ML estimates for known or invented materials (not calculations).

Task: estimate the ML-r2SCAN with HSE06's shift result for a-Se$_{0.76}$Sr$_{0.12}$Te$_{0.12}$ (remark: a learned potential made the glass; this method failed a lab check).
Answer: estimated Tauc optical gap 1.28 eV